# A fitted model's guesses (not first-principles results)

[ML-r2SCAN] InBe12 [I4/mmm]: ΔHf = 0.14 eV per atom
[ML-r²SCAN and r²SCAN+rVV10] Tm2SrS4 [Pnma]: εs = 14.2
[an ML model of a dielectric-dependent hybrid with spin–orbit coupling] Ca0.5Sr0.5SnO3–KSb0.5Ta0.5O3 heterointerface, (001) orientation, at the in-plane lattice constant of CaZrO3 (remark: this method failed a lab check): conduction band discontinuity ΔEc (positive if higher in KTa0.5Sb0.5O3) = 0.54 eV
[ML-r²SCAN+rVV10] 1L-GaTe/TiN (100) interface: unrelaxed interfacial cleavage energy = 0.53 J/m²
[ML-r2SCAN] (110) NiCaGeN surface [P4/nmm]: E_surf = 0.98 J/m²
[ML-r2SCAN] Rh16Zn3Ti4Hf9 [P4/mmm]: Drude plasma energy ħΩ_p = 3.95 eV
[ML-r2SCAN] Cu24Nb11Zr [Pmn21]: predicted E_gap = 0.00 eV
[ML-r²SCAN and HSE06] BaCaMnN2 [C2/m]: εs = 16.9
[ML-r²SCAN+rVV10] (13-3) C5H4NBr3 surface [C2/m]: ionisation energy = 6.13 eV
[ML-r²SCAN+rVV10] amorphous silicon aluminum strontium oxide (Si0.57Al0.3Sr0.13O1.72) (remark: a learned potential made the glass): material density = 2.73 g/cm³
[an ML model of a learned potential] amorphous Se-Sb-Ge (31 at.% Sb and 23 at.% Ge, balance Se): mass density ρm = 5.09 g/cm³
[ML-r2SCAN] Cu2BiRbF8 [I422]: electron effective mass = 18.7 mₑ
[ML-r2SCAN] Ga2CoNbBa [I-4m2]: Drude plasma energy ħΩ_p = 1.91 eV
[ML-r2SCAN] Fe-Ta-Cu glass (15 at.% Ta and 8 at.% Cu, balance Fe) (remark: a learned potential made the glass): ΔE_form = 0.15 eV per atom
[ML-r2SCAN] (10-1) NbSe3 surface [P21/m]: DFT-r2SCAN adsorption energy of atomic fluorine = 0.10 eV
[ML-r2SCAN] Zr3O3N2 [Cmcm]: optical dielectric constant calculated with r2SCAN = 5.42
[ML-r²SCAN+rVV10 with HSE06 band edges] W (110) on top of Sr2TiO4 (001): n-type Schottky barrier = -0.19 eV
[ML-PBE0] Ba2As2O7 [C2/m] (remark: without LO-TO splitting): ω_max(Γ) = 933 1/cm
[an ML model of a dielectric-dependent hybrid with spin–orbit coupling] LaAl0.75Sc0.25O3/SrGeO3 on Ba0.5Pb0.5TiO3(001) (remark: this method failed a lab check): valence band discontinuity ΔEv (positive if higher in LaAl0.75Sc0.25O3) = -0.05 eV
[ML-r²SCAN+U] Ta11Y12S36 [P1]: bulk modulus = 77 GPa
[an ML model of the study of adsorption in HSE06 (starting from r²SCAN's structures)] (0001) Au2La3N2 surface [P-3m1]: CO adsorption energy (HSE06) = -0.49 eV
[ML-r2SCAN] AgGaSiS4 [I-4], (100) surface: ionisation energy = 6.48 eV
[ML-r²SCAN+rVV10 with HSE06 band edges] Ni (111) on top of Nb2O5 (111): n-type Schottky barrier = 0.59 eV
[ML-r²SCAN+rVV10] two-layer CrAgP2Se6 slab (remark: this method failed a lab check): separation work = 0.262 J/m²